Crystal & Symmetry & System & Functional & Remark & Result \\
\hline
amorphous Zr50Ti27Mg14Hf9 oxide & - & - & ML-r2SCAN & a learned potential made the glass & εs 23.1 \\
As4 Ba5(110) surface & Cmce & from the bulk band edges & ML-r2SCAN+rVV10 & - & ionisation energy 3.04 eV \\
P63mc CdS(11-20) with an I41md NbP(001) overlayer & - & - & ML-r2SCAN+rVV10 with HSE06 band edges & this method failed a lab check & barrier height ΦBn 0.14 eV \\
amorphous Fe84Zr7P4Co5 & - & - & ML-r2SCAN & a learned potential made the glass & density (d) 7.52 g cm⁻³ \\
NiSi2 on ZnSe(001) & - & - & ML-r2SCAN & - & interfacial energy σ 0.97 J m⁻² \\
Pt1 Se1 Sn1 & Pca21 & Se vacancy & ML-HSE06 & further charges may be stable & (+/0) thermodynamic transition level above the valence band edge 0.39 eV \\
Ta4CAs2N & P-3m1 & - & ML-r2SCAN & - & predicted band gap Eg 0.00 eV \\
a-SiO2/a-HfO2 (oxide layer: 50% Lu + 50% Ca) & - & - & ML-r2SCAN & a learned potential made the glass; this method failed a lab check; the HfO2 is largely crystalline & change in threshold voltage -0.595 V \\
AgDyTe2 & R-3m & - & ML-r2SCAN & - & ε_elec from r2SCAN 10.1 \\
platinum containing dissolved oxygen at 400 kelvin & - & - & ML-r2SCAN & - & grain boundary segregation free energy -0.59 eV \\
Al1 Cr1 S4 Zn1 & Imma & - & ML-r2SCAN & without LO-TO splitting & highest phonon wavenumber at q = 0 (without LO–TO splitting) 420 cm-1 \\
CoSi on top of α-Ga2O3(0001) & - & - & ML-r2SCAN & - & interfacial energy σ 0.71 J m⁻² \\
Si0.125Ge0.875/Si0.34375Ge0.65625 grown on Si(001) & - & - & ML-HSE06 + spin-orbit coupling & this method failed a lab check & electron barrier from Si0.125Ge0.875 into Si0.34375Ge0.65625 -0.09 eV \\
amorphous Si-B-Ti-O-N (cation ratio Si:B:Ti = 62:26:12, N/(N+O) = 0.2) & - & - & ML-r2SCAN+rVV10 & a learned potential made the glass & Young modulus 79 GPa \\
Al1 Hg1 P1 S1 & R3m & Li atom occupying a Hg lattice site, Δμ at the growth limit of lowest defect ΔHf & ML-r2SCAN+rVV10 with HSE06 band edges & further charges may be stable & formation energy (EF = Eg/2) 0.61 eV \\
RhSb on top of CdTe(001) & - & - & ML-r2SCAN with HSE06 band edges & this method failed a lab check & barrier height ΦBn 0.51 eV \\
In0.25Al0.75As/GaSb grown on GaAs(001) & - & - & ML-HSE06 + spin-orbit coupling & this method failed a lab check & electron barrier from In0.25Al0.75As into GaSb 0.02 eV \\
Be1 Na2 Se2 & P-4m2 & F atom occupying a Se lattice site & an ML model of the study of a defect (r2SCAN+rVV10, against HSE06's band edges) & further charges may be stable & ΔHf of the defect at EF = E_VBM + Eg/2 in its most favorable growth limit 1.04 eV \\
K4CdSeS2 & P-1 & temperature: 300 & ML-r2SCAN & - & average LTC at room temperature excluding isotope scattering, from r2SCAN Boltzmann transport calculations 0.68 W/m·K \\
Ba1 Bi1 Br1 O2 & Cmcm & - & ML-r2SCAN+rVV10 & - & predicted band gap Eg 3.58 eV \\
Cr in Ni at 500 K & - & - & ML-r2SCAN & - & grain boundary segregation free energy -0.19 eV \\
La3Se4 on top of GaN(0001) & - & - & ML-r2SCAN with HSE06 band edges & this method failed a lab check & barrier height ΦBn 0.06 eV \\
Im-3m Na(100) on a Pm-3m ScRh3(111) substrate & - & - & ML-r2SCAN+rVV10 & this method failed a lab check & interface separation energy 1.40 J m⁻² \\
As1 Li1 Te1 Zr1 & P3m1 & - & ML-r2SCAN+rVV10 & - & enthalpy of formation -1.09 eV/atom \\
Fm-3m Li2Te(111) with a P-62m TaN(11-20) overlayer & - & - & ML-r2SCAN+rVV10 with HSE06 band edges & this method failed a lab check & barrier height ΦBn 2.86 eV \\
Ta0.7Ca0.3O1.25N0.53–Ge interface & - & - & ML-r2SCAN with hybrid band edges & a learned potential made the glass; this method failed a lab check & electron barrier from Ge into Ta0.7Ca0.3O1.25N0.53 1.56 eV \\
Tl2MnSeO6 & P-31c & - & ML-r2SCAN+U+rVV10 & - & effective mass of a hole (m*h) 1.30 mₑ \\
Al0.5625Ga0.4375As/GaP on GaAs(001) & - & - & ML-HSE06 + spin-orbit coupling & this method failed a lab check & hole barrier from Al0.5625Ga0.4375As into GaP -0.04 eV \\
Pmn21 AgCd2GaS4(100)/I4/mmm Sr4P2O(101) heterojunction, fit 3 & - & - & ML-r2SCAN+rVV10 with HSE06 band edges & - & hole barrier from AgCd2GaS4 into Sr4P2O -1.20 eV \\
Ba2Rh4InSn & P-3m1 & - & ML-r2SCAN & - & elastic shear modulus 26.2 GPa \\
monolayer GaSe on ZrSiS & - & - & ML-r2SCAN+rVV10 & - & work of separation without relaxation 0.27 J m⁻² \\
Pbcn Rh2S3(010) with a Fm-3m Ag(110) overlayer & - & - & ML-r2SCAN+rVV10 with HSE06 band edges & this method failed a lab check & barrier height ΦBn 0.56 eV \\